Approximate values: calculated results with some random noise added.

When In in place of Al or Ga at the interface of AlN on GaN(0001) (0.71×10¹⁴ per cm²) is treated with approximate r²SCAN, the segregation energy (from the interior of AlN) is about -0.06 eV.
Going by approximate r²SCAN, the segregation energy (from the interior of Al0.25Ga0.75As) for indium substituted for aluminum or gallium at the interface between Al$_{0.25}$Ga$_{0.75}$As and the GaAs(001) substrate (incorporated dose: 1.56x10^14 at/cm2) should be 0.0 eV.
The value we adopt for the approximate HSE06 segregation energy (from the interior of AlAs) of beryllium substituted for aluminum or gallium at the interface between AlAs and the GaAs(001) substrate (incorporated dose: 1.56x10^14 at/cm2) is -0.32 eV.
The entry for As in place of Ge or Si at the interface of Si0.75Ge0.25 on Si(110) (0.6×10¹⁴ per cm²) (remark: the alloy is an ordered stand-in) records the approximate r²SCAN segregation energy (from the interior of Si0.75Ge0.25) as 0.0 eV.
What does approximate r²SCAN give for the segregation energy (from the interior of Si) of interstitial lithium at the interface of Si$_{0.5}$Ge$_{0.5}$ grown on (111)-oriented silicon (incorporated dose: 1.95x10^14 at/cm2) (remark: the alloy is an ordered stand-in)? -0.01 eV.
For reference, the approximate HSE06 segregation energy (from the interior of Si) for bismuth occupying germanium or silicon sites at the interface of silicon grown on (001)-oriented Si$_{0.75}$Ge$_{0.25}$ (incorporated dose: 1.66x10^14 at/cm2) (remark: the alloy is an ordered stand-in) is -0.06 eV.
The predicted segregation energy (from the interior of GaAs) for magnesium substituted for aluminum or gallium at the interface between Al$_{0.5}$Ga$_{0.5}$As and the GaAs(001) substrate (incorporated dose: 1.56x10^14 at/cm2), using approximate r²SCAN, is 0.1 eV.
The entry for H as an interstitial at the interface of GaAs on Ge(001) (0.78×10¹⁴ per cm²) (remark: another sort of site lies lower) records the approximate r²SCAN segregation energy (from the interior of Ge) as about -0.16 eV.
The approximate r²SCAN segregation energy (from the interior of Si) for lead occupying germanium or silicon sites at the interface of silicon grown on (001)-oriented Si$_{0.75}$Ge$_{0.25}$ (incorporated dose: 0.83x10^14 at/cm2) (remark: the alloy is an ordered stand-in) is -0.06 eV.
Using approximate r²SCAN, we find that the segregation energy (from the interior of In0.5Al0.5As) for gallium substituted for aluminum or indium at the interface between In$_{0.5}$Al$_{0.5}$As and the InP(001) substrate (incorporated dose: 0.72x10^14 at/cm2) is -0.1 eV.
[approximate r²SCAN] The segregation energy (from the interior of InP) for carbon substituted for arsenic or phosphorus at the interface between In$_{0.5}$Al$_{0.5}$As and the InP(001) substrate (incorporated dose: 0.72x10^14 at/cm2) is about -0.3 eV.
Applied to substitutional Zn on the Al, Ga or In site at the In$_{0.5}$Al$_{0.5}$P/In$_{0.5}$Ga$_{0.5}$P(001) heterointerface (incorporated dose: 0.78x10^14 at/cm2), approximate r²SCAN gives the segregation energy (from the interior of In0.5Ga0.5P) as 0.03 eV.
Next is H as an interstitial at the interface of AlAs on GaAs(001) (1.56×10¹⁴ per cm²) (remark: a nearly equal site gives another shift), where approximate HSE06 puts the segregation energy (from the interior of GaAs) at -0.11 eV.
The predicted segregation energy (from the interior of Al0.25Ga0.75N) for the copper interstitial at the interface between Al$_{0.25}$Ga$_{0.75}$N and the GaN(0001) substrate (incorporated dose: 2.85x10^14 at/cm2), using approximate r²SCAN, is about -0.03 eV.
The segregation energy (from the interior of Al0.25Ga0.75As) for B in place of Al or Ga at the interface of Al0.25Ga0.75As on GaAs(001) (1.56×10¹⁴ per cm²), according to approximate HSE06, is 0.08 eV.
Turning to an interfacial Te_Ge or Te_Si defect in the Si$_{0.75}$Ge$_{0.25}$/Si(110) heterostructure (incorporated dose: 1.19x10^14 at/cm2) (remark: the alloy is an ordered stand-in), the approximate HSE06 segregation energy (from the interior of Si) amounts to -0.07 eV.
